# Values estimated by a neural network (not simulated directly)

| Formula | Symmetry | Method | Result |
|---|---|---|---|
| Ga₃AsO₃ | Cm | ML-r²SCAN | elastic tensor component C44 39.8 GPa |
| Ta₂Ni₅W | I4/mmm | ML-r²SCAN | modulus of hydrostatic compression 249 GPa |
| NaCuS₂ | Cccm | ML-r2SCAN shifted to the HSE06 gap | index of refraction n for 589 nm light 3.15 |
| Sc4Au3Sn | R-3m | ML-r²SCAN | CIELAB lightness L* 70.9 |